{"compound": "(100) layered perovskite Sr2Nb2O7 surface", "space_group": "Cmc21, No. 36", "system": "from the bulk band edges", "method": "ML-HSE06", "IP [eV]": 6.50}
{"compound": "(211) Cu1 H4 Mg1 O4 surface", "space_group": "P21/c, No. 14", "system": "from the bulk band edges", "method": "ML-r²SCAN+U", "IP [eV]": 5.22}
{"compound": "(010) O6 Pd1 Ru1 Y2 surface", "space_group": "P21/c, No. 14", "system": "from the bulk band edges", "method": "ML-HSE06", "IP [eV]": 5.70}
{"compound": "(100) C20H12B2Br2 surface", "space_group": "Pmmn, No. 59", "system": "from the bulk band edges", "method": "ML-HSE06", "IP [eV]": 5.66}
{"compound": "(001) Cu10 Ge2 Hg3 S20 Sn5 surface", "space_group": "C2, No. 5", "system": "from the bulk band edges", "method": "ML-HSE06", "IP [eV]": 5.58}
{"compound": "(0001) B1 Ga7 N8 O2 Zn2 surface", "space_group": "P-31c, No. 163", "system": "from the bulk band edges", "method": "ML-HSE06", "IP [eV]": 7.77}
{"compound": "(118) Co3 O4 surface", "space_group": "I41/amd, No. 141", "system": "from the bulk band edges", "method": "ML-HSE06", "IP [eV]": 6.70}
{"compound": "KBiWMoO8", "space_group": "I-4", "system": "(001) surface, from the bulk band edges", "method": "ML-HSE06", "IP [eV]": 8.18}